Predictions of a model fitted to DFT (not simulated directly):

Calculations on amorphous Ga53Hf34P13 oxide with ML-r2SCAN with HSE06's shift (remark: a learned potential made the glass; this method failed a lab check) yield an estimated Tauc gap of 4.91 eV.
Calculations on monolayer TiS3 on Au(111) with ML-r2SCAN+rVV10 yield a unrelaxed work of separation of 0.64 J/m².
With ML-r2SCAN+rVV10, we obtain for amorphous tungsten zirconium oxide (W0.79Zr0.21O2.79) (remark: a learned potential made the glass) a Young's modulus of 43.3 GPa.
With ML-r²SCAN, we obtain for Cu2Cr3NbTl8 [Pmna] an estimated band gap of 0.00 eV.
Calculations on Sc6PaFe2PdPt5 [Cmmm] with ML-r2SCAN, from the Fermi surface yield a mean plasma frequency of 3.96 eV.
Calculations on a Be-for-Ga substitution in GaN [P63mc] with ML-r²SCAN (remark: further charges may be stable) yield a transition level above valence band (0/-1) of 0.36 eV.
With ML-r2SCAN+rVV10 with HSE06 band edges, we obtain for a LiH(100) (Fm-3m)/PbS(100) (Fm-3m) heterostructure a valence offset (film less substrate) of -1.07 eV.
Calculations on LiBa2Y(BF4)2F6 [R3] with ML-r²SCAN yield a bulk modulus of 46.0 GPa.
Calculations on an Y-on-Sr antisite defect in Sr6Y2Ga4O15 [C2] (under the most favorable growth conditions for the defect) with ML-r2SCAN with HSE06 band edges (remark: further charges may be stable) yield a formation energy with Fermi level in mid gap of -0.44 eV.
With ML-HSE06+D3, we obtain for Rb2CaNiBi2Se7 [P21/c] an estimated band gap of 1.20 eV.
With ML-r2SCAN+rVV10 with HSE06 band edges, we obtain for Al2SiO5(101) with a Cd(0001) overlayer an electron barrier of 2.43 eV.
Calculations on the AlP0.0625As0.9375/Al0.8125Ga0.1875As0.875P0.125 heterojunction (substrate: Al0.375Ga0.625Sb(001)) with ML-HSE06+SOC (remark: this method failed a lab check) yield a hole barrier from the first layer into the second of -0.09 eV.